Estimates, from a fitted model

Columns: ML-estimated band-gap energy [eV]; ML-estimated point of fusion [K]
Al1 In6 S4 = 1.14, 860
SiS₁.₉₆Te₀.₀₄ = 3.22, 1100
Ga0.32Sb1.68S0.06 = 0.42, 700
MoO₀.₁₂Se₁.₈₈ = 1.47, 1500
Bi1 Li1 O8 S2 = 4.21, 960
Ge1 S8 Sb2 Sr3 = 1.90, 1200
Co1 Cr2 O8 Rb2 = 1.43, 1000
Al2 Ge1 Li2 Ru3 S12 = 1.06, 1200
Li1 Mn1 P1 Se4 = 2.10, 940
Cl3 Rb1 Zn1 = 6.17, 600
SnICl = 3.06, 540
cubic Cu₃NbS₃.₉₇Se₀.₀₃ (P4̄3m) = 2.56, 1400
Mn₀.₂Zn₀.₈S = 3.47, 1600
Na1 P2 Sb1 Se6 = 1.89, 750
Na1 P3 Sn2 = 1.41, 870
Ho3 N7 Re1 = 1.40, 2000